Calculated results with some random noise added

baddeleyite-type HfO$_{2}$, Mg$_\text{Hf}$-Y$_\text{Hf}$ by approximate DFT-HSE06 => transition level above valence band (0/-1) 1.51 eV
m-ZrO$_{2}$, Cl$_\text{O}$-V$_\text{Zr}$ by approximate DFT-HSE06 (remark: Cl_O–v_Zr(+1) can rearrange into a lower defect; the host may rearrange around Cl_O–v_Zr(+1); Cl_O–v_Zr can rearrange into a lower defect) => transition level above valence band (+1/-1) 1.71 eV
monoclinic ordered Hf$_{0.5}$Zr$_{0.5}$O$_{2}$ [Pc, no. 7], F$_\text{O}$-Y$_\text{Zr}$, modeled as an ordered alloy by approximate DFT-HSE06 => transition level above valence band (+1/0) 0.79 eV